monoclinic Sr<sub>2</sub>TeO<sub>5</sub> (space group C2/c, No. 15) by ML-r²SCAN shifted to the HSE06 gap => Abbe number 41.9
rhombohedral CuSb<sub>3</sub>(PO<sub>4</sub>)<sub>6</sub> (space group R3, No. 146) by ML-r²SCAN shifted to the HSE06 gap => energy at which direct absorption first reaches 1 per micrometre 3.15 eV
orthorhombic Tb<sub>2</sub>Ni<sub>3</sub>B<sub>6</sub> (space group Cmmm, No. 65) by ML-r2SCAN meta-GGA (remark: 4f moments left out) => Fermi-level spin polarization magnitude 2.4 %
Sn6TeSe2O3 (space group C2/m) by ML-r²SCAN+rVV10 => cohesion energy 3.92 eV/atom
tetragonal DyCr<sub>4</sub>B<sub>4</sub> (space group P4<sub>2</sub>/nmc, No. 137) by ML-r2SCAN meta-GGA => smallest intraband plasma frequency 1.57 eV
orthorhombic Fe<sub>3</sub>Pt<sub>3</sub>Ge<sub>2</sub> (space group Pmmm, No. 47) by ML-r2SCAN meta-GGA => mean imaginary part of the interband dielectric function from 800 to 2500 nm 37.4
orthorhombic Sr<sub>7</sub>Sn<sub>7</sub>HgTeSe<sub>14</sub> (space group Pmm2, No. 25) by ML-r²SCAN+rVV10 => Young's modulus E 64 GPa
orthorhombic Nb<sub>3</sub>Ni<sub>7</sub>Mo<sub>3</sub> (space group Pbcm, No. 57) by ML-r2SCAN meta-GGA => Fermi-level spin polarization magnitude 1.9 %
Sr2SnSe4 (space group Ama2) by ML-r²SCAN+rVV10 => vibrational free energy at 50 K 22.0 meV per atom
hexagonal Zr<sub>4</sub>ScAsN<sub>2</sub> (space group P-6m2, No. 187) by ML-r2SCAN meta-GGA => ε<sub>2</sub>^inter(1.25 eV) 27.2
rhombohedral Ba<sub>3</sub>In<sub>4</sub>O<sub>9</sub> (space group R32, No. 155) by ML-r2SCAN meta-GGA => maximum g<sub>33</sub> over all directions 11 mV m/N
Ba2La2CdZnTl2 (space group P-4m2) by ML-r2SCAN meta-GGA => mass density 7.05 g/cm^3
Y3ScZn (space group Cmcm) by ML-r2SCAN meta-GGA => Young's modulus E 76 GPa
tetragonal CaPd<sub>6</sub>Sn (space group P4/mmm, No. 123) by ML-r2SCAN meta-GGA => R(633 nm) 59.6 %
rhombohedral Mo<sub>4</sub>Ir<sub>8</sub>GaSi<sub>3</sub> (space group R-3m, No. 166) by ML-r2SCAN meta-GGA => universal anisotropy 0.243
SrO(100) grown on Rh<sub>2</sub>P(111) by ML-r²SCAN+rVV10 => shortest interfacial contact distance 2.16 Å
B10H17NO5S (space group R-3m) by ML-r²SCAN+rVV10 shifted to the HSE06 gap => estimated E<sub>onset</sub> − E<sub>g</sub> 0.098 eV
tetragonal MgSiAs<sub>2</sub> (magnesium silicon arsenide) (space group I-42d, No. 122), arsenic-site vacancy (V<sub>As</sub>), in the growth that favours it most by ML-r²SCAN with HSE06 band edges (remark: further charges may be stable) => E<sub>form</sub> at the VBM (q = +2) 2.12 eV
orthorhombic BaP<sub>6</sub>N<sub>12</sub>H<sub>4</sub> (space group Fmm2, No. 42) by ML-r2SCAN meta-GGA => maximum piezoelectric strain constant in shear 4.7 pC/N
Rh<sub>2</sub>P(111) grown on NbIr<sub>3</sub>(111) by ML-r²SCAN+rVV10 => shortest interfacial contact distance 2.53 Å
orthorhombic TmOs<sub>3</sub> (space group Cmcm, No. 63) by ML-r2SCAN meta-GGA => luminous transmittance T<sub>lum</sub> for a 10 nm thin film 15.8 %
hexagonal WCoB<sub>4</sub> (space group P-6m2, No. 187) by ML-r2SCAN meta-GGA => volume-normalized absorption cross section of a small nanosphere in water (700–1350 nm) 5.02 μm²/μm³
BaLa2O4 (space group Pnma), at 300 K by ML-r2SCAN meta-GGA => median relaxation time of heat-carrying phonons 4.7 ps
rhombohedral Ca<sub>15</sub>Sn<sub>16</sub>OsO<sub>48</sub> (space group R3, No. 146) by ML-r²SCAN+U => E(lowest non-FM order) − E(FM) -1 meV per magnetic atom